# Predictions of a model fitted to DFT

compound, method, valence band offset (ZrS2 relative to V2MoO8) [eV]
P-3m1 ZrS2(0001) on Cmm2 V2MoO8(010), ML-r2SCAN+rVV10 with HSE06 band edges, 0.90